Predictions of a model fitted to DFT for real and hypothetical materials (not calculations).

BaTh₄(PO₄)₆ in C2 by ML-r²SCAN => cohesive energy 6.45 eV/atom
PtSi2As4 in R-3 by ML-r2SCAN and r2SCAN+rVV10 => ionic permittivity 1.03